# Properties predicted by machine learning for materials that may not exist (not calculations)

Calculations on LaNi3 on Si(001), with segregated Al with ML-r2SCAN with HSE06 band edges (remark: this method failed a lab check) yield a Schottky barrier height for electrons of 0.4 eV.
Calculations on the TaNi3/AlGaSb2(110) metal-semiconductor junction with ML-r2SCAN with HSE06 band edges (remark: this method failed a lab check) yield a Schottky barrier height for electrons of 0.4 eV.
With ML-r2SCAN with HSE06 band edges, we obtain for the ScIn3/Si(111) metal-semiconductor junction, with Te segregated at the interface (remark: this method failed a lab check) a Schottky barrier height for electrons of 0.2 eV.
With ML-r2SCAN with HSE06 band edges, we obtain for the TaB/GaN(0001) metal-semiconductor junction (remark: this method failed a lab check) a Schottky barrier height for electrons of 0.9 eV.
Calculations on the NbB2/GaN(10-10) metal-semiconductor junction with ML-r2SCAN with HSE06 band edges (remark: this method failed a lab check) yield a Schottky barrier height for electrons of 0.7 eV.
With ML-r2SCAN with HSE06 band edges, we obtain for PdGa5 on c-BN(001) (remark: this method failed a lab check) a Schottky barrier height for electrons of 3.2 eV.
Calculations on the LaSn3/β-Ga2O3(100) metal-semiconductor junction with ML-r2SCAN with HSE06 band edges (remark: this method failed a lab check) yield a Schottky barrier height for electrons of 0.3 eV.
Calculations on the PdSn/4H-SiC(000-1) metal-semiconductor junction with ML-r2SCAN with HSE06 band edges (remark: this method failed a lab check) yield a Schottky barrier height for electrons of 1.4 eV.
With ML-r2SCAN with HSE06 band edges, we obtain for the K/4H-SiC(000-1) metal-semiconductor junction (remark: this method failed a lab check) a Schottky barrier height for electrons of 3.1 eV.
Calculations on the ScPd/3C-SiC(110) metal-semiconductor junction with ML-r2SCAN with HSE06 band edges (remark: this method failed a lab check) yield a Schottky barrier height for electrons of 0.6 eV.
With ML-r2SCAN with HSE06 band edges, we obtain for the Hf2Ga3/β-Ga2O3(001) metal-semiconductor junction (remark: this method failed a lab check) a Schottky barrier height for electrons of 0.0 eV.
With ML-r2SCAN with HSE06 band edges, we obtain for the MoNi4/Si(110) metal-semiconductor junction (remark: this method failed a lab check) a Schottky barrier height for electrons of 0.6 eV.